Estimates for ideal, clean interfaces

1. hexagonal NbSe2 (0001)/rutile RuO2 (101): surrogate r2SCAN+rVV10 W_sep 0.45 J/m²
2. α-Ga (001)/cubic Ge (110): surrogate r2SCAN+rVV10 (remark: this method failed a lab check: work of separation) W_sep 1.46 J/m²